Estimated by a model fitted to DFT

1. 4H-SiC (space group P63mc), nearest-neighbour pair of one B atom in place of a host Si atom and the Ni_i defect: surrogate HSE06 reaction energy gain for B_Si(-1) + Ni_i(0) → B_Si–Ni_i(-1) 0.74 eV
2. zinc-blende InP (space group F-43m), chlorine interstitial paired with interstitial sodium: ML-estimated HSE06 binding energy of the pair in charge state 0 0.54 eV
3. HfO2 (space group Pca21), manganese atom occupying a hafnium site next to tungsten at a hafnium site: ML-estimated HSE06 pair binding energy at total charge -6 -0.86 eV
4. wurtzite GaN (space group P63mc), vacancy of Ga next to interstitial Be: ML-predicted HSE06 (remark: shallow levels aren't counted) energy of the +2/+1 transition above the valence band top 0.02 eV
5. MgO (space group Fm-3m), S-on-O substitution in the first coordination shell of As substituting for O: surrogate HSE06 complex binding energy for total charge +2 1.22 eV
6. molybdenite (MoS2) (space group P63/mmc), interstitial H and In occupying one Mo site on neighbouring sites: ML-HSE06 (remark: shallow levels aren't counted) 0/-1 charge-state transition energy above the VBM 0.03 eV
7. Si-I, Au substituting for Si paired with a Cl interstitial: ML-predicted HSE06 (remark: shallow levels aren't counted) +1/0 level relative to the VBM 0.28 eV
8. Si3N4, interstitial Br atoms, q = +3, β-phase: estimated HSE06 migration barrier 0.76 eV
9. A-La2O3, Ta_La substitutional defect as a nearest neighbour of interstitial Fe: estimated HSE06 (remark: shallow levels aren't counted) +5/+4 level, VBM-referenced 1.29 eV
10. bixbyite In2O3, nearest-neighbour pair of N at a site normally held by O and Ti on the In sublattice: ML-HSE06 binding energy with the Fermi level at the host's own trapped hole's level -1.11 eV
11. HfZrO4 (space group Pc), nearest-neighbor pair of interstitial Li and Sc at a Zr site, an ordered alloy: surrogate HSE06 complex binding energy for total charge +1 0.22 eV
12. sapphire (Al2O3), W on Al's site next to interstitial Cu: estimated HSE06 fixed-charge binding energy for W_Al(+2) + Cu_i(+2) → W_Al–Cu_i(+4) -1.08 eV
13. zircon-type HfSiO4, complex of a S atom occupying an O site and a Fe atom at an interstitial site: ML-HSE06 (remark: shallow levels aren't counted) (+2/+1) level measured from the valence band maximum 2.93 eV
14. tetragonal SrTiO3, V_O-Cr_i pair: surrogate HSE06 (remark: shallow levels aren't counted) transition level for +5/+4 relative to the VBM 1.38 eV
15. h-BN, La_B substitution next to nitrogen substituting for boron: estimated HSE06 stabilization energy of the pair in La_B(-1) + N_B(0) → La_B–N_B(-1) 2.2 eV
16. wurtzite ZnO, Sc on Zn's site next to interstitial Li: ML-predicted HSE06 charge-neutral pair binding energy -0.5 eV
17. zinc-blende GaAs (space group F-43m), nearest-neighbour pair of the O-on-As substitution and a single Hf atom replacing Ga: ML-predicted HSE06 equilibrium binding energy at mid-gap 0.59 eV
18. crystalline InGaZnO4, with Ga and Zn ordered in rows, substitutional F on the O site and the Na_In substitutional defect on neighbouring sites: surrogate HSE06 (remark: shallow levels aren't counted) ε(0/-1) referenced to the valence band edge 0.62 eV
19. wurtzite BeO, Si_Be-V_O pair: estimated HSE06 (remark: shallow levels aren't counted) ε(-1/-2) referenced to the valence band edge 7.34 eV
20. sinoite (Si2N2O), nearest-neighbor pair of a Be atom at an interstitial site and substitutional Sn on the Si sublattice: surrogate HSE06 equilibrium binding energy at mid-gap 1.25 eV
21. argutite (GeO2), Li_Ge-Mn_Ge pair: ML-HSE06 binding energy (positive if they attract) (between neutral defects) 1.74 eV
22. bixbyite Sc2O3, Mo interstitial with charge +3: surrogate HSE06 long-range migration barrier 2.37 eV
23. monoclinic ZrO2 (space group P21/c), O interstitial beside a Zn atom occupying a Zr site: surrogate HSE06 binding energy (positive if they attract) (Zn_Zr(-2) + O_i(0) → Zn_Zr–O_i(-2)) 0.47 eV
24. 2H-WS2, La_W-Mg_W pair: surrogate HSE06 binding energy in the neutral charge state 1.72 eV